ML-r²SCAN gives a-Zr<sub>0.41</sub>B<sub>0.26</sub>Si<sub>0.22</sub>Y<sub>0.11</sub>O<sub>1.81</sub> (remark: a learned potential made the glass) a static dielectric constant of 12.1.